Values estimated by a neural network:

YPt2 (110)/InP (110) stack / ML-r²SCAN+rVV10 with HSE06 band edges (remark: this method failed a lab check) / E_c − E_F at the interface: 0.4 eV
SmRh (110)/Zn2SnO4 (100) [spinel (110)] stack / ML-r²SCAN+rVV10 with HSE06 band edges (remark: this method failed a lab check; 4f levels left out) / E_c − E_F at the interface: -0.2 eV
C2/m Ni3Sn4(100) on Fm-3m BaS(100) / ML-r²SCAN+rVV10 with HSE06 band edges (remark: this method failed a lab check) / E_c − E_F at the interface: 0.8 eV
Fm-3m Rh(110) on Pa-3 FeS2(100) / ML-r²SCAN+rVV10 with HSE06 band edges (remark: this method failed a lab check) / E_c − E_F at the interface: 0.5 eV
NbPd3 (112)/K2Te (111) stack / ML-r²SCAN+rVV10 with HSE06 band edges (remark: this method failed a lab check) / E_c − E_F at the interface: 0.3 eV
Sb2Te (0001)/PbSe (100) stack / ML-r²SCAN+rVV10 with HSE06 band edges (remark: this method failed a lab check) / E_c − E_F at the interface: 0.1 eV
Hf2S (10-12)/TiO2 (100) [P42/mnm] stack / ML-r²SCAN+rVV10 with HSE06 band edges (remark: this method failed a lab check) / E_c − E_F at the interface: 0.4 eV
P-421c Pd4S(100) on Pbcn CaNb2O6(100) / ML-r²SCAN+rVV10 with HSE06 band edges (remark: this method failed a lab check) / E_c − E_F at the interface: 2.6 eV
TiRu (111)/rhombohedral InSe (0001) stack / ML-r²SCAN+rVV10 with HSE06 band edges (remark: this method failed a lab check) / E_c − E_F at the interface: 0.5 eV
Zr (0001)/monoclinic ZrO2 (111) stack / ML-r²SCAN+rVV10 with HSE06 band edges (remark: this method failed a lab check) / E_c − E_F at the interface: 0.8 eV
CuSe2 (010)/HgCdO2 (11-1) stack / ML-r²SCAN+rVV10 with HSE06 band edges (remark: this method failed a lab check) / E_c − E_F at the interface: 0.6 eV
Fd-3m NdPt2(111) on Pnma GeS(100) / ML-r²SCAN+rVV10 with HSE06 band edges (remark: this method failed a lab check; 4f levels left out) / E_c − E_F at the interface: 0.6 eV
NiSi (111)/LaYO3 (001) stack / ML-r²SCAN+rVV10 with HSE06 band edges (remark: this method failed a lab check) / E_c − E_F at the interface: 2.9 eV
YGe3 (010)/BaO (100) stack, fit 2 / ML-r²SCAN+rVV10 with HSE06 band edges (remark: this method failed a lab check) / E_c − E_F at the interface: 0.2 eV
Fd-3m TiW(100) [bcc (100)] on C2/c Y2GeO5(20-1) / ML-r²SCAN+rVV10 with HSE06 band edges (remark: this method failed a lab check) / E_c − E_F at the interface: 1.2 eV
P6322 Ni3N(0001) on Fm-3m BaF2(111) / ML-r²SCAN+rVV10 with HSE06 band edges (remark: this method failed a lab check) / E_c − E_F at the interface: 3.1 eV